Predictions of a model fitted to DFT.

ML-DFT-r2SCAN gives Sb2Te3 (space group Pnma) an electronic dielectric constant of 22.5.
ML-HSE06, on the structure from r2SCAN gives H₁₄C₇SO₇ (space group C2, #5) an electronic dielectric constant of 2.41.
ML-r2SCAN+U and HSE06 gives BaLa₂Fe₂O₇ (space group I4mm, #107) an electronic dielectric constant of 4.93.
ML-DFT-HSE06 gives Cd₂I₃ (space group P3̄m1, #164) an electronic dielectric constant of 5.01.
ML-DFT-r2SCAN gives YAgGeS₄ (space group P6₃/mmc, #194) an electronic dielectric constant of 5.90.
ML-r2SCAN and PBEsol+U predicts that LiCuMg2Te3 (space group Cmcm) has an electronic dielectric constant of 7.44.
ML-r2SCANh predicts that lanthanum orthoniobate (space group Pbcn, #60) has an electronic dielectric constant of 4.22.
ML-r2SCAN+U and HSE06 gives Ni₂MgO₃ (space group P1̄, #2) an electronic dielectric constant of 4.16.